Surrogate-model predictions

With ML-estimated HSE, we obtain for a vacancy of Ga next to interstitial Cl in zinc-blende GaAs (space group F-43m) a binding energy (positive if they attract) (between neutral defects) of 2.26 eV.

Calculations on the Be_C-O_C associate in beta-SiC with ML-HSE yield a binding energy (positive if they attract) (Fermi level at the valence band's top) of 0.38 eV.

With ML-estimated HSE, we obtain for the As_Si-Ca_Si associate in β-Si3N4 a binding energy (positive if they attract) (between neutral defects) of 3.9 eV.

Calculations on Be on Ga's site next to C on P's site in zinc-blende GaP (space group F-43m) with ML-HSE (remark: shallow levels aren't counted) yield a transition level above valence band (+1/0) of 0.04 eV.